Machine-learning estimates, not calculations

Fm-3m Au(100) on I4/mmm Pt2Si(112) | surrogate r2SCAN+rVV10 | work of separation: 2.6 J/m²
orthorhombic Ru2Si(010) grown on cubic PbSe(100) | surrogate r2SCAN+rVV10 (remark: this method failed a lab check: work of separation) | work of separation: 1.64 J/m²
P6/mmm LaZn5(10-10) on Cmc21 Bi2GeO5(100) | surrogate r2SCAN+rVV10 (remark: this method failed a lab check: work of separation) | work of separation: 2.29 J/m²
cubic TbHg(111) grown on rhombohedral MoB2(10-14) | surrogate r2SCAN+rVV10 | work of separation: 2.8 J/m²
cubic ScAuSn(100) grown on monoclinic TaON(11-1) | surrogate r2SCAN+rVV10 | work of separation: 1.46 J/m²
bcc Cr(100) grown on hexagonal Ru(10-11) | surrogate r2SCAN+rVV10 | work of separation: 4.63 J/m²
AlB2-type YbSi2(10-11) grown on cubic LaS(100) | surrogate r2SCAN+rVV10 | work of separation: 1.19 J/m²
tetragonal Zr3Te(110) grown on tetragonal LaOF(100) | surrogate r2SCAN+rVV10 (remark: this method failed a lab check: work of separation) | work of separation: 1.59 J/m²